Neural-network predictions for real and hypothetical materials (not calculations).

1. CsTi3PbBi3 (P6/mmm): ML-r2SCAN+rVV10 G-modulus 16.1 GPa
2. PbSO4 (Cmcm), interstitial O: ML-r2SCAN with HSE06 band edges (remark: further charges may be stable) charge-state transition level (1-/0) referenced to the VBM 2.10 eV
3. InAlP (In fraction 0.625)/AlSb on ZnSe(001): ML-HSE06+SOC (remark: this method failed a lab check) valence band offset of In0.625Al0.375P with respect to AlSb -1.34 eV
4. Mg6Ni2Ta (Immm): ML-DFT (r2SCAN) plasma energy 3.09 eV
5. C10H11NOS (P-1): ML-r2SCAN+rVV10 mh* 7.4 m_e
6. (01-12) CaYAs2 surface (R-3m): ML-DFT (r2SCAN) work function Φ 4.25 eV
7. MgHgGe2P4 (I-4), germanium-on-magnesium antisite defect: ML-r2SCAN with HSE06 band edges (remark: further charges may be stable) charge-state transition level (0/1+) referenced to the VBM 1.20 eV
8. Hg3InN4 (P-43m): ML-DFT (r2SCAN) G-modulus 19.0 GPa
9. Ba5H3NO5 (P1): ML-r2SCAN+rVV10 average electron effective mass 2.19 m_e
10. Ti3CaPd2 (Pmmm): ML-DFT (r2SCAN) G-modulus 39.1 GPa
11. Hg0.4375Zn0.4375Cd0.125Te/CdSTe (Te fraction 0.9375) on MgSe0.375Te0.625(001): ML-HSE06+SOC (remark: this method failed a lab check) valence band offset of Hg0.4375Zn0.4375Cd0.125Te with respect to CdS0.0625Te0.9375 0.19 eV
12. K3Ag3As2 (R-3m), carbon dopant on an arsenic site, in the growth limit that most favours this defect: ML-r2SCAN+rVV10 with HSE06 band edges (remark: further charges may be stable) ΔHf (EF = E_VBM + Eg/2) 4.04 eV
13. RhPb2 contact to SiGe (001): ML-r2SCAN with HSE06 band edges (remark: this method failed a lab check) n-type SBH 0.78 eV
14. La3Al5SiO14 (P-1): ML-DFT (r2SCAN) ion-clamped dielectric constant 3.29
15. CdInSn2O6 (R3): ML-DFT (r2SCAN) G-modulus 50 GPa
16. (110) CaCu4P2 surface (P42/mnm): ML-DFT (r2SCAN) ΔE_CH3* (r2SCAN) 0.38 eV
17. KAu4Sn2 (I-4c2): ML-DFT (r2SCAN) predicted band gap Eg 0.00 eV
18. HfVO4 (I41md): ML-r2SCAN+U mh* 4.0 m_e
19. CaY4Si3O13 (Pmm2): ML-DFT (r2SCAN) mh* 4.6 m_e
20. ErRh3Mn (Pm-3m): ML-DFT (r2SCAN) (remark: without LO-TO splitting) top zone-centre optical mode 216 cm-1
21. YNiAl (P-62m): ML-DFT (PBEsol) bulk resistivity at room temperature 39.0 micro-ohm cm
22. SrTi5O11 (Pnma): ML-DFT (r2SCAN) predicted band gap Eg 3.16 eV
23. hexagonal La (0001)/SiC2N4 (111): ML-r2SCAN+rVV10 with HSE06 band edges (remark: this method failed a lab check) n-type SBH 1.89 eV
24. interface between Pd (111) and Sr2TiO4 (001): ML-r2SCAN+rVV10 (remark: this method failed a lab check) work of separation W_sep 1.14 J m-2
25. (100) SrCaZrAl2Se2O11 surface (C2/c): ML-r2SCAN+U+rVV10 ionization potential 6.18 eV
26. (211) Ge2TcNbO surface (P4/mmm): ML-DFT (r2SCAN) surface energy σ 0.85 J m-2
27. a-Ga0.9Zn0.1O1.45/4H-SiC heterojunction: ML-r2SCAN with hybrid band edges (remark: a learned potential made the glass; this method failed a lab check) conduction band offset of Ga0.9Zn0.1O1.45 with respect to 4H-SiC -1.11 eV
28. P6/mmm MgB2(10-11) on P63/mmc InGaO3(0001): ML-r2SCAN+rVV10 (remark: this method failed a lab check) work of separation W_sep 2.41 J m-2
29. Pbca HfO2(010) on Cmcm MgTi2O5(001): ML-r2SCAN+rVV10 with HSE06 band edges valence band offset of HfO2 with respect to MgTi2O5 -0.02 eV
30. Zn7Cd3Si6Sb3P17 (C2): ML-r2SCAN+rVV10 direction-averaged coefficient of linear thermal expansion (CLTE) at 300 K 6.0 10⁻⁶/K
31. Li7Y6Zn2Ag3Se16 (P2/m): ML-DFT (r2SCAN) static k value 18.6
32. Ba3Fe2O5Br2 (I4/mmm): ML-r2SCAN+U and HSE06 static k value 17.0